Estimates, from a fitted model

For each compound: ML-estimated band gap [electron volts]; ML-estimated thermal conductivity k [W/(m K)]
Al0.11In0.89As | 0.64 7.5
SmC2BrO4 | 4.1 2.3
AuAgZnGeSe4 | 1.2 0.52
KAsS2 | 2.2 1.5
Pb3MgCl14 | 3.0 0.64
AgIn2NaSe4 | 1.5 1.0
CsHo2Tl2.82Rb0.18Te5 | 1.2 0.53
ZnAs4 | 0.9 2.7
In4ZnAs4Se | 0.67 5.0
NaAs0.25Sb0.75S2 | 1.8 0.9
InCs6Te4Br | 2.6 0.41
Ir0.94Al0.06As3 | 0.65 13
CdH2 (space group P3121) | 3.4 3.5
Ba4Sb3Se8Br | 1.5 0.53
AgCs3Nb2Te12 | 0.68 0.56
NaTa1.2Nb1.8Te2O12 | 3.6 1.3
Ca2GeTe5 | 0.75 0.75
Ce0.7Gd0.3O2 (space group Fm-3m) | 3.1 7.2
Pr1.9Lu0.1O3 | 4.1 2.5
SrClBiSe2 (space group P4/nmm) | 0.76 0.9
RbAg5Te3 | 0.61 0.19
Cd0.98Ca0.02Te | 1.6 3.0
CsF0.11Br0.89 | 7.0 0.61
In2Rb3Cl3I6 | 2.6 0.37